Surrogate-model predictions

1. Bi2O2Se(103) [I4/mmm] on top of AgCl(110) [Fm-3m]: surrogate r2SCAN+rVV10 interface separation energy 0.83 J/m2
2. Rh(001)–CrB-type VB(111) interface: surrogate r2SCAN+rVV10 (remark: this method has passed no lab check, and failed one on pairs that react) work of interfacial separation per unit area 5.86 J/m2
3. NdCd(111) [Pm-3m] on top of YCu5(11-21) [P6/mmm]: surrogate r2SCAN+rVV10 interface separation energy 2.43 J/m2
4. Nb5N6(0001) [P63/mcm] on top of Na3As(10-10) [P63/mmc]: surrogate r2SCAN+rVV10 (remark: this method failed a lab check: work of separation) interface separation energy 2.33 J/m2
5. Ti2GaN(0001) [P63/mmc] on top of RuAl(100) [Pm-3m]: surrogate r2SCAN+rVV10 interface separation energy 6.12 J/m2
6. NaHF2(01-12) [R-3m] on top of CsPbF3(110) [Pm-3m]: surrogate r2SCAN+rVV10 interface separation energy 0.4 J/m2
7. GdVO4(110) [I41/amd] on top of Cu2HgSiS4(110) [Pmn21]: surrogate r2SCAN+rVV10 interface separation energy 0.5 J/m2
8. Co2FeAl(110) [Fm-3m] on top of Ti3AlN(100) [Pm-3m]: surrogate r2SCAN+rVV10 interface separation energy 3.71 J/m2
9. NbSb2(10-1) [C2/m] on top of LaAlO3(0001) [R-3c]: surrogate r2SCAN+rVV10 (remark: this method failed a lab check: work of separation) interface separation energy 0.58 J/m2
10. Pt(001)–molybdenum disilicide-type MoSi2(101) interface: surrogate r2SCAN+rVV10 (remark: this method has passed no lab check, and failed one on pairs that react) work of interfacial separation per unit area 4.75 J/m2
11. CuInSe2(110) [I-42d] on top of La2O2Te(101) [I4/mmm]: surrogate r2SCAN+rVV10 interface separation energy 0.47 J/m2
12. LaGaO3(001) [Pnma] on top of Ga2AsP(112) [P-4m2] [zincblende (110)]: surrogate r2SCAN+rVV10 interface separation energy 1.55 J/m2